{"formula": "Ag5SbS4", "sg": "Immm", "xc": "ML-DFT-r2SCAN", "effective mass of electrons [m_e]": 0.28}
{"formula": "MgZn3Te4 (magnesium zinc telluride)", "sg": "I-42m", "xc": "ML-DFT-HSE06", "estimated energy gap [eV]": 2.47}
{"formula": "Fd-3m Ca2Nb2O7(110) on Pmn21 Ag3PS4(010)", "xc": "ML-r2SCAN+rVV10 with HSE06 band edges", "Ev(film) - Ev(substrate) [eV]": -0.60}
{"formula": "Ag2CrO4 (silver chromium oxide)", "sg": "I-42m", "case": "V_Ag", "xc": "ML-DD-RSH-CAM", "remark": "further charges may be stable", "(+1/0) defect level above the top of the valence band [eV]": 0.54}